Output of a DFT surrogate for known or invented materials (not first-principles results):

ML-r2SCAN+rVV10 run on vanadium carbide (001) with an aluminum(111) overlayer (remark: this method failed a lab check) finished: interfacial cleavage energy = 1.85 J m-2
ML-r2SCAN run on orthorhombic Li2CuCrTe2S2 (space group Cmm2) finished: formation energy = -0.73 eV/atom
ML-r2SCAN+rVV10 run on bilayer NbReTe4 (remark: this method failed a lab check) finished: reversible work of separation per unit interface area = 0.347 J m-2
ML-r2SCAN with HSE06's shift run on HfO2-ZnO-Nb2O5-TiO2 glass (molar ratio 42.6:31.7:9.3:16.4) (remark: a learned potential made the glass; this method failed a lab check) finished: estimated Tauc band gap = 4.25 eV
ML-r2SCAN, quasi-harmonic to first order run on HgBeS2 (space group I-42d) finished: mean linear thermal expansion coefficient at 300 K from r2SCAN = 8.2 ppm/K
ML-r2SCAN+rVV10 run on monoclinic C2H4ClN3 (space group P2_1/c) finished: bulk modulus B = 18.1 GPa
ML-r2SCAN+rVV10 with HSE06 band edges run on anatase-type titanium dioxide (101) with a cobalt aluminide (110) overlayer finished: n-type Schottky barrier height = 0.14 eV
ML-r2SCAN+rVV10 run on R-3 CaSnO3(0001) on Fm-3m NaBr(100) (remark: this method failed a lab check) finished: work of separation (WoS) = 0.53 J m-2
ML-r2SCAN run on TbV4Se8 (space group P63/mmc) finished: bulk modulus B = 52 GPa
ML-r2SCAN run on amorphous Al70Zn19B11 oxynitride with 47% N (remark: a learned potential made the glass) finished: static relative permittivity = 9.6
ML-r2SCAN+rVV10 run on Fm-3m Au(111) on P-3m1 HfSe2(0001) (remark: this method failed a lab check) finished: work of separation (WoS) = 0.60 J m-2
ML-r2SCAN+rVV10 run on monoclinic CsCuCrTe2Se (space group P2_1/m) finished: ω_p = 2.12 eV
ML-r2SCAN run on cubic Cu2MgO4 (space group Fd-3m), (100) surface plane, from the bulk band edges finished: ionization potential (IP) = 6.26 eV
ML-r2SCAN+rVV10 with HSE06 band edges run on single-layer germanium monosulfide on a niobium carbide (100) electrode (remark: this method failed a lab check) finished: n-type Schottky barrier height = 0.56 eV
ML-r2SCAN run on BaLa on amorphous ZrO2 (remark: a learned potential made the glass) finished: work of separation with slabs frozen at the interface geometry = 3.13 J m-2
ML-r2SCAN+rVV10 with HSE06 band edges run on tribarium silicate (112) (I4/mcm) on an arsenic telluride (001) (C2/m) substrate finished: band offset VBM(film) − VBM(substrate) = -0.46 eV